These calculated values have been blurred a little, so none is exact

β-Ga2O3 in C2/m, F on O's site next to N on O's site | approximate hybrid DFT (HSE06) | pair binding energy (energy cost of separating the pair) for (F_O–N_O)• formed from F_O• + N_O×: 0.32 eV